## amorphous SiO2/HfO2 with an oxide layer of 75% Ta and 25% V
ML-r2SCAN results
remark: a learned potential made the glass; this method failed a lab check; the HfO2 is largely crystalline
shift in threshold voltage: -0.29 V

## Hf$_{5}$TaC$_{3}$(010) (C2/m, #12)
ML-RPBE results
RPBE-calculated hydrogen adsorption energy ΔE_H*: -1.1 eV

## Zr$_{6}$N$_{6}$C$_{5}$(0001) (P-3m1, #164)
ML-r2SCAN results
surface energy γ: 0.6 J/m²

## MgHfIrPt(100) (I-4m2, #119)
ML-PBEsol results
E$_{vac}$ − E$_{F}$: 4.3 eV

## Ag(100)/1L-SnSe junction
ML-r²SCAN+rVV10 results
unrelaxed work of separation W$_{sep}$: 0.9 J/m²

## a-P–Se (22 at.% P and 78 at.% Se)
ML-r²SCAN+rVV10 results
remark: a learned potential made the glass
ρ: 3.9 g/cm3

## a-As–Te (29 at.% As and 71 at.% Te)
ML-r²SCAN with HSE06's shift results
remark: a learned potential made the glass; this method failed a lab check
predicted Tauc gap energy E$_{T}$: 0.6 eV

## P21/c MoO2(10-1) on P4/nmm PrOCl(001)
ML-r²SCAN+rVV10 with HSE06 band edges results
remark: this method failed a lab check; 4f levels left out
Schottky barrier height for electrons: 3.2 eV

## BaCuScTe$_{2}$Se (Cmcm, #63), Co at an interstitial site, in the growth environment that most promotes this defect
ML-r²SCAN+rVV10 with HSE06 band edges results
remark: further charges may be stable
E$_{form}$ (E$_{F}$ at midgap): 1.7 eV

## Ba$_{2}$Ni$_{6}$SbGe (C2/m, #12)
ML-r2SCAN results
predicted VBM–CBM gap: 0.0 eV

## AuHg$_{2}$InS$_{4}$(110) (Pmn2$_{1}$, #31)
ML-r2SCAN results
surface energy γ: 0.2 J/m²

## Ba2MgAl3Sn4 (P-4m2)
ML-r2SCAN results
Drude plasma frequency: 4.7 eV

## a-ZrTiHfNbO$_{x}$ (Zr:Ti:Hf:Nb = 47:39:8:6)
ML-r²SCAN+rVV10 results
remark: a learned potential made the glass
ρ: 5.2 g/cm3

## a-GeYO$_{x}$ (Ge:Y = 82:18)
ML-r2SCAN results
remark: a learned potential made the glass
formation energy: -2.3 eV/atom

## Zr2Pd on BAs(001)
ML-r²SCAN with HSE06 band edges results
remark: this method failed a lab check
Schottky barrier height for electrons: 1.0 eV

## a-Ga–Si–Se (16 at.% Ga, 9 at.% Si and 75 at.% Se)
an ML model of a learned potential results
ρ: 4.0 g/cm3

## In0.5625Al0.4375As/InAs0.75Sb0.25 on In0.0625Al0.9375Sb(110)
ML-HSE06 + SOC results
remark: this method failed a lab check
CBO (InAs$_{0.75}$Sb$_{0.25}$ − In$_{0.5625}$Al$_{0.4375}$As): -0.2 eV

## W2B on 4H-SiC(0001)
ML-r²SCAN with HSE06 band edges results
remark: this method failed a lab check
Schottky barrier height for electrons: 1.2 eV

## M′-fergusonite-structured YTaO$_{4}$(−111) covered by Co(0001)
ML-r²SCAN+rVV10 with HSE06 band edges results
Schottky barrier height for electrons: 1.9 eV

## Fm-3m VN(100) on C2/c SnNb2O6(100)
ML-r²SCAN+rVV10 with HSE06 band edges results
remark: this method failed a lab check
Schottky barrier height for electrons: 0.5 eV

## Sr$_{4}$Nb$_{2}$O$_{9}$ (P6$_{3}$/m, #176), substitutional La impurity at the Sr site
ML-HSE06 results
remark: further charges may be stable
(-1/0) defect level above the top of the valence band: 4.7 eV

## Pm-3m VTc(110) on Fm-3m Ar(110)
ML-r²SCAN+rVV10 with HSE06 band edges results
remark: this method failed a lab check
Schottky barrier height for electrons: 3.7 eV

## Ba$_{7}$Na$_{8}$SrP$_{8}$ (Pnnm, #58)
ML-HSE06 results
predicted VBM–CBM gap: 1.6 eV

## In0.3125Al0.6875As/Al0.5625Ga0.4375As0.4375Sb0.5625 on InP0.9375Sb0.0625(110)
ML-HSE06 + SOC results
remark: this method failed a lab check
VBO (In$_{0.3125}$Al$_{0.6875}$As − Al$_{0.5625}$Ga$_{0.4375}$As$_{0.4375}$Sb$_{0.5625}$): -0.5 eV

## InTa2Se4 (P63/mmc)
ML-PBEsol results
resistivity ρ at 300 K: 112 μΩ-cm

## ScZrRh$_{2}$SbTe (P-4m2, #115), Cu at an interstitial site
an ML model of the study of a defect (r²SCAN+rVV10, against HSE06's band edges) results
remark: further charges may be stable
ΔE$_{f}$ of the defect at midgap under optimal growth conditions for its formation: 1.9 eV

## LaPd2Si3 (I4/mmm), (112) surface
ML-r2SCAN results
E$_{vac}$ − E$_{F}$: 4.0 eV

## Nb$_{3}$SiBi$_{3}$C$_{19}$ (P6$_{3}$mc, #186)
ML-r2SCAN results
remark: without LO-TO splitting
top zone-centre optical mode: 1906 cm⁻¹

## TaN(100)/1L-SnSe$_{2}$ junction
ML-r²SCAN+rVV10 with HSE06 band edges results
remark: this method failed a lab check
Schottky barrier height for electrons: 0.1 eV

## 2L-LuBiS$_{3}$
ML-r²SCAN+rVV10 results
remark: this method failed a lab check
W$_{sep}$: 0.30 J/m²

## Mo(NO$_{4}$)Cl (C2/m, #12)
ML-r²SCAN+U results
effective mass of holes: 4 mₑ

## WSi$_{2}$/GaP(100) Schottky contact
ML-r2SCAN results
interfacial energy: 1.9 J/m²